amorphous Y0.7Hf0.3O1.41N0.16 on Ge; ML-r²SCAN with hybrid band edges (remark: a learned potential made the glass; this method failed a lab check); conduction band offset ΔE$_c$ (positive if lower in Ge): 2.37 eV